{"formula": "glassy silicon zirconium oxynitride (Si0.67Zr0.33O0.332N1.112)", "xc": "ML-r²SCAN+rVV10", "remark": "a learned potential made the glass", "density [g/cm³]": 3.9}